Estimated by a model fitted to DFT

[surrogate hybrid DFT (HSE06)] 4H-SiC (P63mc), Cu on Si's site next to Nb on C's site: binding energy (Cu_{Si}^{×} + Nb_{C}^{••} → (Cu_{Si}-Nb_{C})^{••}, energy released on pairing) = 2.43 eV
[ML-predicted hybrid DFT (HSE06)] cadmium telluride (CdTe), defect pair of interstitial Co and a Si substitutional on Cd (Co_{i}–Si_{Cd}): binding energy (Si_{Cd}^{×} + Co_{i}^{•} → (Si_{Cd}-Co_{i})^{•}, energy released on pairing) = 0.45 eV
[estimated hybrid DFT (HSE06)] rutile germanium dioxide (P42/mnm), defect pair of interstitial H and interstitial H (H_{i}–H_{i}): binding energy (H_{i}^{•} + H_{i}^{•} → (H_{i}-H_{i})^{••}, energy released on pairing) = -0.22 eV
[ML-estimated hybrid DFT (HSE06)] c-indium oxide, defect pair of interstitial Mn and interstitial F (Mn_{i}–F_{i}): binding energy (F_{i}′ + Mn_{i}^{•••} → (F_{i}-Mn_{i})^{••}, energy released on pairing) = 1.33 eV
[surrogate hybrid DFT (HSE06)] diamond cubic Si (Fd-3m), interstitial N next to interstitial vanadium (V, which isn't a vacancy): binding energy (Fermi level in the middle of the gap, energy released on pairing) = 2.13 eV
[ML-hybrid DFT (HSE06)] diamond (carbon), defect pair of interstitial O and substitutional As (O_{i}–As_{C}): binding energy (Fermi level at the valence band maximum, energy released on pairing) = -0.16 eV
[surrogate hybrid DFT (HSE06)] zinc-blende SiGe (F-43m), B on Si's site next to Se on Si's site, an ordered alloy: binding energy (B_{Si}′ + Se_{Si}^{•} → (B_{Si}-Se_{Si})^{×}, energy released on pairing) = 0.33 eV
[surrogate hybrid DFT (HSE06)] monoclinic hafnium oxide (P21/c), defect pair of a Te substitutional on O and a Si substitutional on Hf (TeO–SiHf): binding energy (Si_{Hf}^{×} + Te_{O}^{••••} → (Si_{Hf}-Te_{O})^{••••}, energy released on pairing) = 3.15 eV
[ML-estimated hybrid DFT (HSE06)] zinc-blende GaAs (F-43m), Fe on Ga's site next to Se on As's site: binding energy (neutral pair from neutral constituents, energy released on pairing) = 1.47 eV
[ML-predicted hybrid DFT (HSE06)] zinc selenide (ZnSe), defect pair of a Se interstitial and a S substitutional on Se (Se_{i}–S_{Se}): binding energy (S_{Se}^{×} + Se_{i}^{•} → (S_{Se}-Se_{i})^{•}, energy released on pairing) = 0.27 eV
[estimated hybrid DFT (HSE06)] wurtzite AlN (P63mc), Hf on Al's site next to Mn on Al's site: binding energy (Hf_{Al}^{•} + Mn_{Al}^{••} → (Hf_{Al}-Mn_{Al})^{•••}, energy released on pairing) = -1.06 eV
[estimated hybrid DFT (HSE06)] anatase titanium dioxide, defect pair of interstitial N and a Sn substitutional on Ti (N_{i}–Sn_{Ti}): binding energy (Sn_{Ti}^{×} + N_{i}^{•••••} → (Sn_{Ti}-N_{i})^{•••••}, energy released on pairing) = -0.01 eV
[ML-estimated hybrid DFT (HSE06)] hafnon (hafnium silicate), defect pair of an Y substitutional on Hf and a Be substitutional on Hf (YHf–BeHf): binding energy (neutral pair from neutral constituents, energy released on pairing) = 1.21 eV
[surrogate hybrid DFT (HSE06)] zircon (ZrSiO4), defect pair of interstitial Ni and a F substitutional on O (Ni_{i}–F_{O}): binding energy (F_{O}^{•} + Ni_{i}^{••} → (F_{O}-Ni_{i})^{•••}, energy released on pairing) = -0.75 eV
[surrogate hybrid DFT (HSE06)] cubic Sc2O3 (Ia-3), Se on O's site next to interstitial Be: binding energy (Se_{O}^{×} + Be_{i}^{••} → (Se_{O}-Be_{i})^{••}, energy released on pairing) = 0.31 eV
[estimated hybrid DFT (HSE06)] monoclinic zirconia (P21/c), defect pair of a Ta substitutional on Zr and an Ag substitutional on Zr (TaZr–AgZr): binding energy (Ag_{Zr}′′′ + Ta_{Zr}^{×} → (Ag_{Zr}-Ta_{Zr})′′′, energy released on pairing) = 0.17 eV